Surrogate-model predictions

According to surrogate HSE06, the C monovacancy and Ge on the C sublattice on neighbouring sites in 4H-SiC [P63mc] has a charge-neutral pair binding energy of 1.24 eV.

According to estimated HSE06, interstitial W atoms, q = +3 in LaAlO3 [R-3c] (rhombohedral) has an activation energy for migration of 2.16 eV.

At the ML-r2SCAN level, La on interstitial sites in the +3 charge state in LiTaO3 [R3c] (rhombohedral) shows a migration barrier of 2.97 eV.

At the surrogate HSE06 level, a pair made of a vanadium interstitial and a substitutional N impurity in diamond cubic Si shows an association energy ((N_Si-vanadiumᵢ)× from N_Si′ + vanadiumᵢ•, energy cost of separating the pair) of 2.27 eV.

According to estimated HSE06, the In_Al-La_Al pair in alpha-Al2O3 has a defect-pair binding energy for In_Al(0) + La_Al(+1) → In_Al–La_Al(+1) of 0.24 eV.

According to estimated HSE06, N_O–V_O pair in the -1 charge state in tetragonal ZrO2 has an activation energy for migration of 2.47 eV.

At the ML-predicted HSE06 level, a Ti atom occupying a B site paired with an O atom at an interstitial site in c-BN shows a binding energy (attraction positive) for Ti_B(0) + O_i(-2) → Ti_B–O_i(-2) of 1.82 eV.

At the surrogate HSE06 level, In on Zn's site next to interstitial Cu in zinc-blende ZnSe (remark: shallow levels aren't counted) shows a +2/0 thermodynamic level (from VBM) of 1.85 eV.

At the ML-estimated r2SCAN level, Ge atom at an interstitial site, q = -2 in GaSb (zinc-blende) shows a migration barrier of 0.91 eV.

According to ML-estimated HSE06, a vacant N site next to N occupying one O site in sinoite (Si2N2O) (remark: shallow levels aren't counted) has an energy of the +1/0 transition above the valence band top of 1.18 eV.

At the surrogate r2SCAN level, Zr on interstitial sites [+2] in rhombohedral YOF shows a migration energy of 2.08 eV.

According to ML-HSE06, Fe_int^+3 in rutile SnO2 has an activation energy for migration of 0.74 eV.

At the surrogate HSE06 level, the nearest-neighbour configuration of one Mg atom in place of a host W atom and the Al_W substitutional defect in 2H-WS2 [P63/mmc] shows a binding energy (positive if they attract) (Al_W(-1) + Mg_W(-1) → Al_W–Mg_W(-2)) of 0.44 eV.

At the estimated HSE06 level, molybdenum at a hafnium site paired with titanium at a hafnium site in monoclinic HfO2 [P21/c] shows a pair binding energy at total charge -1 of 0.05 eV.

According to ML-HSE06, a complex of Hf replacing a Zn atom and a vacancy on the O site in wurtzite ZnO (remark: shallow levels aren't counted) has a transition level above valence band (+4/+2) of 0.87 eV.

At the estimated HSE06 level, C on O's site next to Fe on Si's site in α-quartz SiO2 shows a stabilization energy of the pair in C_O(-2) + Fe_Si(-1) → C_O–Fe_Si(-3) of -1.35 eV.

At the surrogate HSE06 level, the Fe_Ga-Na_Ga complex in monoclinic Ga2O3 (remark: shallow levels aren't counted) shows a position of the -1/-2 level above the VBM of 1.76 eV.

According to ML-predicted HSE06, Be substituting for Ga next to a Ga vacancy in InGaZnO4 [P2/m] (an ordered alloy) has a charge-conserving binding energy for Be_Ga(-1) + v_Ga(-2) → Be_Ga–v_Ga(-3) of -0.24 eV.

According to ML-r2SCAN, Ni interstitial in the +1 charge state in Sc2O3 [Ia-3] (bixbyite) has a long-range migration barrier of 1.08 eV.

At the estimated HSE06 level, As occupying one N site paired with an extra Li atom between lattice sites at nearest-neighbour distance in wurtzite AlN (remark: shallow levels aren't counted) shows a (+4/+3) level measured from the valence band maximum of 0.08 eV.

At the ML-HSE06 level, P on Ge's site next to interstitial Na in hexagonal GeO2 (remark: shallow levels aren't counted) shows a transition level above valence band (+2/0) of 3.78 eV.

At the ML-predicted HSE06 level, Se on As's site next to interstitial Cu in zinc-blende GaAs [F-43m] shows a binding energy (positive if they attract) (between neutral defects) of 0.58 eV.

At the surrogate HSE06 level, the B_Be substitutional defect and one Ni atom in an interstitial position on neighbouring sites in wurtzite BeO [P63mc] (remark: shallow levels aren't counted) shows a +1/-1 level below the conduction band minimum of 2.72 eV.

At the estimated HSE06 level, the W_Mo-O_i complex in 2H-MoS2 shows a binding energy for E_F pinned at the conduction band's bottom of -0.04 eV.